# A fitted model's guesses for materials that may not exist

Formula	Symmetry	System	Method	Migration barrier [eV]
YSbO4	P21/c, no. 14	vacancy-mediated Y self-diffusion, ion charge: 3, path: the easiest	ML-HSE06 on a learned potential's paths	2.78
C4H10ClF2N	P21/c, no. 14	N hopping between interstitial positions, ion charge: 2, path: the easiest	ML-HSE06 on a learned potential's paths	0.60